In place of calculations or measurements, all entries below give a machine-learned model's estimate of what the named method would yield. Some random noise has been added.

Based on ML-predicted HSE06, the pair dissociation energy (energy needed to split the neutral pair into isolated neutral defects) for the 1NN complex of an interstitial Hf atom with one Sb atom in place of a host Ge atom in germanium is estimated at 0.4 eV.
Using ML-predicted HSE06, we find that the cluster binding energy (isolated neutral vacancy and dopants minus the neutral cluster) for the In2SeV complex in Si is 5.7 eV.
Q: What is the ML-predicted HSE06 pair dissociation energy (energy needed to split the neutral pair into isolated neutral defects) for the 1NN complex of the C_Si substitutional defect with an extra N atom between lattice sites in silicon? A: 0.3 eV.
Going by ML-predicted HSE06, the interstitial trapping energy (energy before capture minus energy after, neutral charge states throughout) for an interstitial Ti atom bound to a complex of one vacancy and four Sb on adjoining lattice sites in Si should be 1.2 eV.
For SiGe with substitutional Pt on the Ge site sitting right next to the Ta_i defect, the binding energy (cost of moving the two defects far apart, all species neutral) expected from ML-predicted HSE06 is 1.8 eV.
The ML-predicted HSE06 result for the binding energy (drop in energy from two distant neutral defects to one neutral pair) of the vanadium interstitial with substitutional Pt on the Ge site as its nearest neighbour in germanium is 1.84 eV.
The predicted pairwise binding energy for the nearest-neighbour configuration of substitutional Sb on the Ge site and a single Pt atom replacing Si in SiGe, ordered as zinc blende (the real alloy is random) (remark: all defects neutral), using ML-predicted HSE06, is 1.7 eV.
The entry for the 1NN complex of Ni at a site normally held by Ge with a single N interstitial in germanium records the ML-predicted HSE06 neutral-state binding energy as about 1.38 eV.
Question: For an extra B atom between lattice sites and Ag at an interstitial site on neighbouring sites in Si (Fd-3m), what is the binding energy (energy released when two neutral defects form a neutral pair) in ML-predicted HSE06? Answer: 1.24 eV.
Modelling the defect in germanium made by adding interstitial Mn to the vacancy-centred B2V cluster with ML-predicted HSE06, one finds that the trapping energy (energy released when the neutral cluster binds one more neutral interstitial) is 4.0 eV.
Result for a complex of the O_i defect and interstitial C at nearest-neighbour separation in germanium, ML-predicted HSE06 level, neutral-pair binding energy (positive when the pair is more stable than its separate neutral parts): 0.47 eV.
Applied to the Hf interstitial directly beside interstitial Co in germanium, ML-predicted HSE06 gives the binding energy (energy released when two neutral defects form a neutral pair) as 1.7 eV.
In ML-predicted HSE06, the complex binding energy (sum of the two neutral formation energies minus that of the neutral pair) associated with the 1NN complex of Ba occupying one Si site with Ba substituting for Si in SiGe, ordered as zinc blende (the real alloy is random) is 1.6 eV.
With exchange and correlation described by ML-predicted HSE06, the binding energy of the added interstitial for interstitial Ti trapped by a vacancy with one Sn on neighbouring lattice sites in germanium (remark: all defects neutral) is about 2.0 eV.
The table lists the ML-predicted HSE06 incremental interstitial binding energy for the defect in Ge made by adding the W_i defect to a complex of one vacancy and one S on adjoining lattice sites (remark: all defects neutral) as 3.0 eV.
The ML-predicted HSE06 number for the total association energy (energy released when the vacancy and all dopants come together, all species neutral) of a vacant site bordered by three Ga and one Sb in substitutional positions in germanium is 3.70 eV.
The table lists the ML-predicted HSE06 pair stabilization energy (energy saved by combining two neutral defects into a neutral complex) for the Cu-on-Si substitution and an interstitial F atom in adjacent positions in the SiGe lattice as about 0.83 eV.
For Ag at an interstitial site attached to a complex of one vacancy and four Ga on adjoining lattice sites in silicon, the interstitial binding energy (relative to the existing neutral cluster and a distant neutral interstitial, positive if bound) at the ML-predicted HSE06 level of theory is 3.6 eV.
